Machine-learning estimates, not calculations

pyrite-type PdAs₂(110)/cubic Si(100) junction by ML-r2SCAN+rVV10 (remark: this method failed a lab check: work of separation) => work of separation 1.9 J/m²
bcc Ta(110)/rhombohedral AlF₃(0001) junction by ML-r2SCAN+rVV10 (remark: this method failed a lab check: work of separation) => work of separation 1.22 J/m²